Machine-learning estimates, not calculations

When the (C_Ga + Ca_Ga) complex in beta-gallium oxide [C2/m] is calculated with ML-HSE, the binding energy (positive if they attract) (C_Ga(+1) + Ca_Ga(0) → C_Ga–Ca_Ga(+1)) is 1.22 eV.
When Ca on In's site next to Sn on In's site in CuAu-I ordered InGaAs2 [P-4m2] (an ordered alloy) is calculated with estimated HSE, the binding energy (positive if they attract) (Ca_In(-1) + Sn_In(+1) → Ca_In–Sn_In(0)) is 0.25 eV.